Surrogate-model predictions

m-HfO<sub>2</sub>, (As<sub>O</sub>–Mg<sub>Hf</sub>) defect complex
functional: ML-predicted DFT-HSE06
binding energy (energy released on pairing) for (As<sub>O</sub>-Mg<sub>Hf</sub>)<sup>2-</sup> from As<sub>O</sub><sup>0</sup> + Mg<sub>Hf</sub><sup>2-</sup>: 0.65 eV

wurtzite AlN, (Sn<sub>Al</sub>–Ti<sub>Al</sub>) defect complex
functional: surrogate DFT-HSE06
binding energy (energy released on pairing) for E<sub>F</sub> at midgap: -0.53 eV

MgO (Fm-3m, #225), (Cu<sub>Mg</sub>–Be<sub>i</sub>) defect complex
functional: ML-estimated DFT-HSE06
binding energy (energy released on pairing) for (Cu<sub>Mg</sub>-Be<sub>i</sub>)<sup>2+</sup> from Cu<sub>Mg</sub><sup>0</sup> + Be<sub>i</sub><sup>2+</sup>: 0.49 eV

α-Al<sub>2</sub>O<sub>3</sub> (R-3c, #167), (K<sub>Al</sub>–Sb<sub>Al</sub>) defect complex
functional: ML-DFT-HSE06
binding energy (energy released on pairing) for (K<sub>Al</sub>-Sb<sub>Al</sub>)<sup>3+</sup> from K<sub>Al</sub><sup>+</sup> + Sb<sub>Al</sub><sup>2+</sup>: 0.01 eV

3C-SiC (F-43m), Re on Si's site next to interstitial H
functional: ML-estimated DFT-HSE06
binding energy (energy released on pairing) for (Re<sub>Si</sub>-H<sub>i</sub>)<sup>+</sup> from Re<sub>Si</sub><sup>0</sup> + H<sub>i</sub><sup>+</sup>: 1.3 eV

diamond cubic Si (Fd-3m), interstitial H next to interstitial Si
functional: surrogate DFT-HSE06
binding energy (energy released on pairing) for neutral pair from neutral constituents: 2.33 eV

monoclinic Ga<sub>2</sub>O<sub>3</sub>, (Hf<sub>Ga</sub>–F<sub>i</sub>) defect complex
functional: ML-estimated DFT-HSE06
binding energy (energy released on pairing) for (Hf<sub>Ga</sub>-F<sub>i</sub>)<sup>+</sup> from Hf<sub>Ga</sub><sup>+</sup> + F<sub>i</sub><sup>0</sup>: 0.42 eV

CuAu-I ordered In<sub>0.5</sub>Ga<sub>0.5</sub>As (P-4m2, #115), (Ti<sub>In</sub>–F<sub>i</sub>) defect complex, modeled as an ordered alloy
functional: estimated DFT-HSE06
binding energy (energy released on pairing) for E<sub>F</sub> at midgap: 0.53 eV

alpha-quartz SiO<sub>2</sub> (P3<sub>2</sub>21, #154), (Ca<sub>Si</sub>–C<sub>i</sub>) defect complex
functional: ML-DFT-HSE06
binding energy (energy released on pairing) for E<sub>F</sub> at midgap: 3.03 eV

bixbyite In<sub>2</sub>O<sub>3</sub> (Ia-3, #206), (Hf<sub>In</sub>–Na<sub>i</sub>) defect complex
functional: estimated DFT-HSE06
binding energy (energy released on pairing) for neutral pair from neutral constituents: -0.32 eV

zircon-type ZrSiO<sub>4</sub>, (Ge<sub>Zr</sub>–Mg<sub>Si</sub>) defect complex
functional: ML-estimated DFT-HSE06
binding energy (energy released on pairing) for E<sub>F</sub> at the VBM: 0.61 eV

wurtzite GaN, (Te<sub>N</sub>–N<sub>i</sub>) defect complex
functional: surrogate DFT-HSE06
binding energy (energy released on pairing) for (Te<sub>N</sub>-N<sub>i</sub>)<sup>2+</sup> from Te<sub>N</sub><sup>+</sup> + N<sub>i</sub><sup>+</sup>: -1.15 eV

zinc-blende SiGe (F-43m), B on Ge's site next to interstitial Ni, an ordered alloy
functional: surrogate DFT-HSE06
binding energy (energy released on pairing) for (B<sub>Ge</sub>-Ni<sub>i</sub>)<sup>-</sup> from B<sub>Ge</sub><sup>-</sup> + Ni<sub>i</sub><sup>0</sup>: 0.18 eV

cubic Y<sub>2</sub>O<sub>3</sub> (Ia-3, #206), (Fe<sub>Y</sub>–S<sub>O</sub>) defect complex
functional: ML-DFT-HSE06
binding energy (energy released on pairing) for (Fe<sub>Y</sub>-S<sub>O</sub>)<sup>-</sup> from Fe<sub>Y</sub><sup>-</sup> + S<sub>O</sub><sup>0</sup>: 1.03 eV

BN (F-43m), Be on B's site next to Y on B's site
functional: ML-estimated DFT-HSE06
binding energy (energy released on pairing) for (Be<sub>B</sub>-Y<sub>B</sub>)<sup>0</sup> from Be<sub>B</sub><sup>-</sup> + Y<sub>B</sub><sup>+</sup>: 1.02 eV

m-ZrO<sub>2</sub>, (Al<sub>Zr</sub>–Be<sub>Zr</sub>) defect complex
functional: estimated DFT-HSE06
binding energy (energy released on pairing) for (Al<sub>Zr</sub>-Be<sub>Zr</sub>)<sup>3-</sup> from Al<sub>Zr</sub><sup>-</sup> + Be<sub>Zr</sub><sup>2-</sup>: 0.02 eV